Neural-network predictions for real and hypothetical materials (not first-principles results)

compound, method, remark, CBO (insulator minus the semiconductor) [eV]
amorphous Pr0.9Hf0.1O1.55–3C-SiC interface, ML-r²SCAN with hybrid band edges, a learned potential made the glass; this method failed a lab check; 4f levels left out, 2.69
amorphous Si0.8Mg0.2O1.8–Si interface, ML-r²SCAN with hybrid band edges, a learned potential made the glass; this method failed a lab check, 2.69
amorphous SiN0.52O1.22–1L-WS2 interface, ML-r²SCAN with hybrid band edges, a learned potential made the glass; this method failed a lab check, 2.35
amorphous La0.7Tm0.3O1.5–1L-WSe2 interface, ML-r²SCAN with hybrid band edges, a learned potential made the glass; this method failed a lab check; 4f levels left out, 3.04
amorphous Y0.6In0.4O1.5 on 4H-SiC, ML-r²SCAN with hybrid band edges, a learned potential made the glass; this method failed a lab check, -1.25
amorphous Si0.6Ca0.4O1.6 on monolayer MoS2, ML-r²SCAN with hybrid band edges, a learned potential made the glass; this method failed a lab check, 3.16
amorphous Nb0.7Si0.3O1.43N0.61–4H-SiC interface, ML-r²SCAN with hybrid band edges, a learned potential made the glass; this method failed a lab check, -0.32
amorphous La0.6Ge0.4O1.03P0.44–GaN interface, ML-r²SCAN with hybrid band edges, a learned potential made the glass; this method failed a lab check, 1.17